A machine-learned model estimated all of the following values to approximate the stated functional; they are not calculations or measurements. Some random noise has been added.

In surrogate HSE06, the complex binding energy (sum of the two neutral formation energies minus that of the neutral pair) associated with interstitial Co taken up by a vacant O site in Cu2O is 0.5 eV.
Method: surrogate HSE06; property: complex binding energy (sum of the two neutral formation energies minus that of the neutral pair); structure: B substituting for Si as a nearest neighbour of Pt occupying one Si site in SiO2; value: about 2.5 eV.
Property: neutral-state binding energy; system: an extra Pd atom between lattice sites next to one C atom in an interstitial position in fluorite CeO2; surrogate HSE06 value: about 3.0 eV.
[surrogate HSE06] The binding energy (drop in energy from two distant neutral defects to one neutral pair) for interstitial F directly beside substitutional Si on the P site in GaP (F-43m) is 1.36 eV.
In surrogate HSE06, the neutral-pair binding energy (positive when the pair is more stable than its separate neutral parts) associated with litharge-type SnO with the Si_O substitutional defect sitting right next to the Si-on-O substitution is 0.70 eV.
The predicted binding energy (energy released when two neutral defects form a neutral pair) for a single Re atom replacing Sn immediately neighbouring substitutional Li on the Sn site in rutile SnO2, using surrogate HSE06, is 3.3 eV.
